A machine-learned model estimated all of the following values to approximate the stated functional; they are not calculations or measurements. Some random noise has been added.

The short answer is that the estimated HSE06 interstitial trapping energy for a vacancy with four Bi on neighbouring lattice sites in germanium with a single Au interstitial attached (remark: all defects neutral) is about 1.1 eV.
Entry for the Te_Si substitutional defect sitting between the CoSi2 film and the Si(111) surface (remark: an idealized interface): estimated r2SCAN interface segregation energy (lowest-energy interface site minus semiconductor bulk site) = -1.11 eV.
Entry for a single Y atom replacing La next to one Cu atom in place of a host La atom in La2O3: estimated HSE06 pair binding energy (neutral charge states, negative if unbound) = 0.64 eV.
[estimated HSE06] The pair binding energy (neutral charge states, negative if unbound) for substitutional Be on the Ge site in the first coordination shell of interstitial O in germanium is about 1.13 eV.
For the pair stabilization energy (energy saved by combining two neutral defects into a neutral complex) for the first-neighbour pair formed by Co at a site normally held by Si and the Mn-on-Si substitution in hafnon, HfSiO4, the estimated HSE06 value is about 1.1 eV.
Q: What is the estimated HSE06 trap binding energy (last interstitial only, all species neutral, positive if trapped) for a vacant site bordered by four Be in substitutional positions in silicon after capturing the S interstitial? A: about 5.9 eV.
Turning to the Ti_i defect bound to a vacant site bordered by three Se in substitutional positions in Si (Fd-3m), the estimated HSE06 interstitial binding energy (relative to the existing neutral cluster and a distant neutral interstitial, positive if bound) amounts to about 1.52 eV.
The estimated HSE06 value of the neutral-pair binding energy for the first-neighbour pair formed by interstitial Ag and the Nb interstitial in GaAs is 1.0 eV.
If you need the defect binding energy (pair and separate parts all uncharged, positive means bound) for zinc-blende ZnS containing a single S interstitial and a single Ti atom replacing Zn as nearest neighbours, estimated HSE06 gives 3.3 eV.
